Estimated by a model fitted to DFT

Pb2O3(100) on top of AlAs(110)
functional: surrogate r2SCAN+rVV10
W_sep: 1.61 J/m^2

Cmcm LaRh(111) on Fm-3m Au(111)
functional: surrogate r2SCAN+rVV10
W_sep: 2.38 J/m^2

AuI(001) on top of Ca3BiN(100)
functional: surrogate r2SCAN+rVV10
W_sep: 0.59 J/m^2

film of Al(111) on SrMoO4(001)
functional: surrogate r2SCAN+rVV10
remark: this method failed a lab check: a work of adhesion's change between two substrates
W_sep: 0.73 J/m^2

R-3m HgIn(01-12) on P-3m1 TiS2(0001)
functional: surrogate r2SCAN+rVV10
remark: this method failed a lab check: work of separation
W_sep: 0.75 J/m^2

LiPd(10-11) on top of BaF2(111)
functional: surrogate r2SCAN+rVV10
remark: this method failed a lab check: work of separation
W_sep: 0.74 J/m^2

YH2(111) on top of Sr2Ru3O10(100)
functional: surrogate r2SCAN+rVV10
W_sep: 3.39 J/m^2

BaSiF6(11-20) on top of InN(0001)B
functional: surrogate r2SCAN+rVV10
W_sep: 0.7 J/m^2

SrZrN2(10-14) on top of RuSi(110)
functional: surrogate r2SCAN+rVV10
W_sep: 1.86 J/m^2

PtSn(10-10) on top of ZrRh3(100)
functional: surrogate r2SCAN+rVV10
W_sep: 3 J/m^2

Fdd2 Y3Ge5(010) on P-31m Ta2N(10-10)
functional: surrogate r2SCAN+rVV10
W_sep: 3.07 J/m^2

MnGa(001) on top of YB12(100)
functional: surrogate r2SCAN+rVV10
W_sep: 4.52 J/m^2

Ga(100) on top of TiSi(001)
functional: surrogate r2SCAN+rVV10
W_sep: 1.95 J/m^2

Zr2Se(100) on top of Na(110)
functional: surrogate r2SCAN+rVV10
W_sep: 0.91 J/m^2

Gd2BiO2(001) on top of LiPd(0001)
functional: surrogate r2SCAN+rVV10
W_sep: 3 J/m^2

Pnma PbBr2(100) on P42/mnm MgTa2O6(100)
functional: surrogate r2SCAN+rVV10
W_sep: 0.51 J/m^2

YIr2(100) on top of TbAs(100)
functional: surrogate r2SCAN+rVV10
W_sep: 2.42 J/m^2

TmMg(110) on top of ferroelectric orthorhombic ZrO2(210)
functional: surrogate r2SCAN+rVV10
remark: this method failed a lab check: work of separation
W_sep: 1.99 J/m^2

Ni3Sn4(100) on top of CuAu(001)
functional: surrogate r2SCAN+rVV10
W_sep: 3.17 J/m^2

AgGaTe2(101) on top of Sb2S3(100)
functional: surrogate r2SCAN+rVV10
W_sep: 0.22 J/m^2

TiRu(100) on top of V8N(110)
functional: surrogate r2SCAN+rVV10
W_sep: 5.97 J/m^2

Hf5Te4(100) on top of Nb(110)
functional: surrogate r2SCAN+rVV10
W_sep: 1.75 J/m^2

FeAl3Si2(110) on top of K2MgH4(001)
functional: surrogate r2SCAN+rVV10
remark: this method failed a lab check: work of separation
W_sep: 0.68 J/m^2

cubic GaN(110) on top of trigonal GeO2(10-10)
functional: surrogate r2SCAN+rVV10
W_sep: 1.84 J/m^2